Machine-learning estimates, not calculations

When the ruthenium(10-10)/copper tungsten sulfide (001) interface is calculated with ML-r2SCAN+rVV10 (remark: this method failed a lab check: work of separation), the work of separation is 1.96 J/m2.

When the LiPb(10-11)/Cs2PtC2(10-10) interface is calculated with ML-r2SCAN+rVV10 (remark: this method failed a lab check: work of separation), the work of separation is 0.39 J/m2.

When the Pt2B(10-10)/dinickel silicide (001) interface is calculated with ML-r2SCAN+rVV10, the work of separation is 3.46 J/m2.

When the platinum(111)/strontium fluoride (111) interface is calculated with ML-r2SCAN+rVV10 (remark: this method failed a lab check: a work of adhesion's change between two substrates), the work of separation is 0.58 J/m2.

When R-3m AgInO2(11-20) on R-3m RbErS2(10-14) is calculated with ML-r2SCAN+rVV10, the work of separation is 0.89 J/m2.

When the BaNb4O6(100)/YbHg(100) interface is calculated with ML-r2SCAN+rVV10, the work of separation is 2.06 J/m2.

We ran ML-r2SCAN+rVV10 on the aluminum(001)/Pt-terminated PtCoO2(0001) interface (remark: this method has passed no lab check, and failed one on pairs that react) and found that its work of separation is 5.99 J/m2.

We ran ML-r2SCAN+rVV10 on the titanium nitride (100)/cadmium(0001) interface and found that its work of separation is 0.86 J/m2.

When Pm-3m ZrIr3(100) on Pnma SrSnO3(010) is calculated with ML-r2SCAN+rVV10 (remark: this method failed a lab check: work of separation), the work of separation is 3.51 J/m2.

When the TbZn(100)/barium hydride iodide (001) interface is calculated with ML-r2SCAN+rVV10 (remark: this method failed a lab check: work of separation), the work of separation is 0.63 J/m2.

When the diiridium phosphide (110)/Co2MnGe(111) interface is calculated with ML-r2SCAN+rVV10, the work of separation is 4.24 J/m2.

When the diiridium phosphide (100)/Sc3InN(100) interface is calculated with ML-r2SCAN+rVV10, the work of separation is 4.73 J/m2.